Rough figures, taken from calculations and perturbed at random

When a Ca_Al substitution next to Ti substituting for Al in α-Al2O3 is calculated with approximate HSE06, the ε(+2/+1) above the valence band maximum is 0.42 eV.